Calculated results with some random noise added

Compound	Symmetry	Case	Functional	Remark	Result
wurtzite GaN	P63mc	As on N's site next to interstitial F	approximate HSE06	the host may rearrange around As_N–F_i(+1); As_N–F_i can rearrange into a lower defect; the host may rearrange around As_N–F_i(+3)	(3+/+) transition level above the valence band 1.07 eV
HfZrO4	Pc	F on O's site next to Y on Zr's site, an ordered alloy	approximate HSE06	-	(+/0) donor level above the valence band 0.54 eV
monoclinic HfO2	P21/c	N on O's site next to Ta on Hf's site	approximate HSE06	-	(0/-) acceptor level above the valence band 4.74 eV